This document contains no calculations or measurements, only machine-learned estimates of what each named method would give. Some random noise has been added.

Entry for the 1NN complex of C at a site normally held by O with the Sc_i defect in GeO2 (P3121): ML-HSE06 pair binding strength (energy by which the neutral pair lies below its separate neutral constituents) = 4.8 eV.
[ML-HSE06] The pair binding energy (neutral charge states, negative if unbound) for a complex of the C interstitial and Si on the Ga sublattice at nearest-neighbour separation in zinc-blende GaSb is 1.1 eV.
Here the binding energy (neutral pair relative to its separate neutral parts, positive if bound) for one vanadium atom in an interstitial position next to the Al interstitial in zinc-blende GaSb is given by ML-HSE06 as 1.6 eV.
According to ML-HSE06, the neutral-pair binding energy for a defect pair in wurtzite AlN with a single N interstitial next to S occupying one N site equals 3.1 eV.
For a system consisting of the Pd_Si substitutional defect next to a single Re atom replacing Si in orthorhombic Si2N2O, the ML-HSE06 pairing energy (isolated neutral defects minus neutral pair, positive if bound) is 3.2 eV.
For the centre in InGaZnO4 (P2/m) resulting from the capture of an interstitial Cr atom by the V_O defect, we find the ML-HSE06 complex binding energy (sum of the two neutral formation energies minus that of the neutral pair) to be about 1.0 eV.
Modelling CdTe (F-43m) in which the Cd vacancy has captured an interstitial S atom with ML-HSE06, one finds that the binding energy (cost of moving the two defects far apart, all species neutral) is 1.05 eV.
Within ML-HSE06, the neutral-state binding energy for an interstitial Ti atom immediately neighbouring the La_In substitutional defect in In2O3 comes to 0.8 eV.
We consider the Mo_i defect directly beside O at a site normally held by S in ZnS (F-43m), for which the ML-HSE06 pair dissociation energy (energy needed to split the neutral pair into isolated neutral defects) is 1.1 eV.
[ML-HSE06] The pairwise binding energy for the nearest-neighbour pair of interstitial N and C at a site normally held by Ti in tetragonal SrTiO3 (remark: all defects neutral) is 0.5 eV.
Density functional theory with ML-HSE06 puts the complex binding energy (sum of the two neutral formation energies minus that of the neutral pair) for a complex of P occupying one Al site and the Au_i defect at nearest-neighbour separation in rhombohedral LaAlO3 at 3.2 eV.
We consider the Sr-on-Al substitution paired with interstitial Ti at nearest-neighbour distance in θ-Al2O3, for which the ML-HSE06 neutral-state binding energy is 6.32 eV.
